Machine-learning estimates, not calculations

Within ML-r2SCAN+rVV10, Zr3Al3C5 (0001) (P6_3/mmc) on top of thorium dioxide (111) (Fm-3m) (remark: this method failed a lab check: work of separation) is found to have a work of separation of 1.32 J/m².